Surrogate-model predictions for possibly hypothetical materials (not simulated directly)

| Formula | Space group | Functional | Result |
|---|---|---|---|
| Ni₁₅Zn₄Sn | P4/mmm, #123 | ML-r²SCAN | μ_0M_s 0.318 T |
| ordered Sr₀.₅Ca₀.₅Sn | Cmcm, #63 | ML-r²SCAN | ΘD 238 K |
| CaLuAgTe₃ | R3m, #160 | ML-r²SCAN+rVV10 | energy offset between the first and second valence bands 0.017 eV |
| K₂Rb(O₂)₄ | P1̄, #2 | ML-HSE | estimated direct gap Eg^dir 1.33 eV |